# Predictions of a model fitted to DFT for materials that may not exist (not calculations)

Crystal; Symmetry; Case; Functional; Remark; Result
Ba5(AsO4)3Cl; P63/m; at 300 K; ML-DFT (r2SCAN); -; isotopically pure lattice thermal conductivity 1.08 W/(m K)
RhTaC2; #123; Ta/Rh site exchange, charge: 0; ML-DFT (r2SCAN); -; energy to exchange two nearby atoms 0.73 eV
film of ReB2 on ZnTe (001); -; -; ML-DFT (r2SCAN); -; interface energy 2.80 J/m²
SrGeO3/AgTaO3 heterostructure, strained to PrScO3 (001); -; -; an ML model of a dielectric-dependent hybrid with spin–orbit coupling; this method failed a lab check; electron barrier from the first layer into the second 1.45 eV
LaTeO4F; #12; interstitial O diffusion, ion charge: 2, path: the easiest; ML-r²SCAN on a learned potential's paths; -; migration barrier 0.81 eV
Sc4Se5; I4/m; -; ML-DFT (r2SCAN); -; shear modulus 46.5 GPa
a-Si0.61Ti0.21Al0.18O1.91; -; -; ML-r²SCAN+rVV10; a learned potential made the glass; Young's modulus 72 GPa
KCaSb3O9; #188; -; ML-DFT (r2SCAN); without LO-TO splitting; highest zone-center phonon 795 cm-1
amorphous SiO2/HfO2 with an oxide layer of 75% Na and 25% Ti; -; -; ML-DFT (r2SCAN); "a learned potential made the glass; this method failed a lab check; the HfO2 is largely crystalline"; threshold shift -1.326 V
Ca2GdReO4(PO4)2; #141; (100) surface plane; ML-DFT (r2SCAN); -; surface energy 0.56 J/m2
GdBiV2O6; #31; (100) surface plane; ML-DFT (r2SCAN); -; ionization potential 3.70 eV
CdSnGe2; Fm-3m; -; ML-r²SCAN+rVV10; -; plasma frequency 8.76 eV